Surrogate-model predictions

| compound | space group | system | theory | migration barrier [eV] |
|---|---|---|---|---|
| YOF | R-3m | Y-site Cd with an adjacent Y vacancy carrying total charge -4, rhombohedral | ML-estimated HSE06 | 2.73 |
| GeO2 | - | Co_i with charge 0, rutile | ML-estimated HSE06 | 0.26 |